# Estimates from a network trained on simulations for possibly hypothetical materials

We ran ML-HSEsol on InSI7 (space group Pc, no. 7) and found that its static dielectric constant κ is 9.9.

When ZnSb2F8 (space group I41cd, no. 110) is calculated with ML-r2SCAN meta-GGA, the static dielectric constant κ is 12.4.